Machine-learning estimates, not calculations

AlB2(0001) on top of Cs2GeF6(111) was studied in ML-predicted r2SCAN+rVV10 (remark: this method failed a lab check: work of separation), where its work of separation equals 0.31 J/m².
Within ML-predicted r2SCAN+rVV10, SiC(110) [F-43m] on top of MnS(100) is found to have a work of separation of 1.23 J/m².
P213 CoSi(100) on P6/mmm ScB2(10-11) was studied in ML-predicted r2SCAN+rVV10, where its work of separation equals 3.16 J/m².
Nb4O5(101) on top of Sc2C(10-10) was studied in ML-predicted r2SCAN+rVV10, where its work of separation equals 2.56 J/m².
the Si3N4(10−10) (α-silicon nitride structure)/Pd(001) interface was studied in ML-predicted r2SCAN+rVV10 (remark: this method failed its lab check), where its work of separation equals 2.64 J/m².
Within ML-predicted r2SCAN+rVV10, Ta3AlC2(0001) on top of Pd3Sn(100) is found to have a work of separation of 4.89 J/m².
VB(010) on top of TiSe(10-10) was studied in ML-predicted r2SCAN+rVV10, where its work of separation equals 2.93 J/m².
Y5Si3(0001) on top of Zr(0001) was studied in ML-predicted r2SCAN+rVV10, where its work of separation equals 2.86 J/m².
Within ML-predicted r2SCAN+rVV10, Te(10-10) on top of ThSe2(101) is found to have a work of separation of 0.33 J/m².
Within ML-predicted r2SCAN+rVV10, Cu3Al(001) on top of NbGa3(001) is found to have a work of separation of 2.84 J/m².
Within ML-predicted r2SCAN+rVV10, P-3m1 Sb2Te(0001) on F-43m AlSb(111)B (remark: this method failed a lab check: work of separation) is found to have a work of separation of 0.48 J/m².
Within ML-predicted r2SCAN+rVV10, Y2C3(110) on top of Ge(110) (remark: this method failed a lab check: work of separation) is found to have a work of separation of 2.46 J/m².
Within ML-predicted r2SCAN+rVV10, R-3m PtCoO2(0001) on Fm-3m ScAs(100) is found to have a work of separation of 4.05 J/m².
Hf3Al3C5(0001) on top of SnS2(0001) was studied in ML-predicted r2SCAN+rVV10 (remark: this method failed a lab check: work of separation), where its work of separation equals 2.2 J/m².
BaNb7O9(001) on top of Mo5Si3(100) was studied in ML-predicted r2SCAN+rVV10, where its work of separation equals 2.14 J/m².
Sb(01-15) on top of fcc Co(100) was studied in ML-predicted r2SCAN+rVV10, where its work of separation equals 2.47 J/m².